GeO₂-SrO-Al₂O₃ glass (molar ratio 62.2:34.2:3.6) by an ML model of a learned potential => mass density (ρ) 3.88 g/cm^3
single-layer WSi₂N₄ supported on Pb(100) by ML-r2SCAN+rVV10 with HSE06 band edges (remark: this method failed a lab check) => electron Schottky barrier 0.78 eV
Ga₂AsP (I-42d), (102) face by ML-r2SCAN meta-GGA => specific surface energy 0.83 J/m2
Pt₅YSi₃ (Cmcm), V_Y⁰, under yttrium-rich conditions by ML-r2SCAN meta-GGA => defect formation energy 4.20 eV
RuSc₂₃Y₈O₄₈ (P2) by ML-r2SCAN meta-GGA (remark: without LO-TO splitting) => highest optical phonon frequency at Γ 696 cm⁻¹
half-Heusler yttrium platinum antimonide, P_Sb by ML-HSE06 hybrid DFT (remark: further charges may be stable) => (-1/0) defect level above the top of the valence band 0.82 eV
Pt₃Sn(111)/ZrO₂(−111) (baddeleyite type) interface by ML-r2SCAN+rVV10 with HSE06 band edges => electron Schottky barrier 2.02 eV
Lu₅B₉O₂₁ (P2/c) by ML-r2SCAN meta-GGA => effective mass of holes 7.9 m_e
AlGaN₂(100) [wurtzite (11-20)]/Co₃O₄(100) junction, lattice match 2 by ML-r2SCAN+rVV10 (remark: this method failed a lab check) => ideal work of separation 3.37 J/m2
Na(110)/S-terminated 211 MAX-type Ti₂SC(0001) interface by ML-r2SCAN+rVV10 (remark: this method failed a lab check) => ideal work of separation 1.63 J/m2
Ti2Ta8Ru (C2/m) by ML-r2SCAN meta-GGA => E_f -0.09 eV/atom
Li3GdI6 (C2/m) by ML-r2SCAN meta-GGA => shear modulus μ 7.6 GPa
L21 InCu₂La by ML-r2SCAN meta-GGA => direction-averaged coefficient of linear thermal expansion (CLTE) at 300 K 21.3 ppm/°C
film of Tc₃Al on amorphous HfO₂ by ML-r2SCAN meta-GGA (remark: a learned potential made the glass; this method failed a lab check) => effective metal work function 3.95 eV
Ge(001) contacted by Hf₃Si₂ by ML-r2SCAN meta-GGA => energy per unit interface area 0.77 J/m2
HfO₂-Al₂O₃-SiO₂ glass (molar ratio 76.8:13:10.2) by ML-r2SCAN+rVV10 (remark: a learned potential made the glass) => energy of formation ΔEf -3.55 eV/atom
Ag(110)/NbBO₄(100) interface by ML-r2SCAN+rVV10 with HSE06 band edges (remark: this method failed a lab check) => electron Schottky barrier 0.47 eV
C₁₆H₁₈N₄Rb₂O₁₂V₂ (P-1) by ML-r2SCAN+rVV10 => electron effective mass 11.7 m_e
P₆CuRh₂ (I4/mmm), (110) face by ML-r2SCAN meta-GGA => specific surface energy 0.79 J/m2
LaAu (Pm-3m) by ML-r2SCAN meta-GGA => K0 75 GPa
Co₂AlSi₂(11-20)/Bi₄Si₃O₁₂(110) interface by ML-r2SCAN+rVV10 with HSE06 band edges (remark: this method failed a lab check) => electron Schottky barrier 2.20 eV
gallium vanadate (Immm), (001) face by ML-r2SCAN meta-GGA => E_vac − E_VBM 8.01 eV
Mg₄SI₄O (R-3m) by ML-HSE06+D3 => estimated band gap Eg 3.37 eV
Pbcn W2C(010) on Pnma TiSi(001) by ML-r2SCAN+rVV10 (remark: this method failed a lab check) => ideal work of separation 4.16 J/m2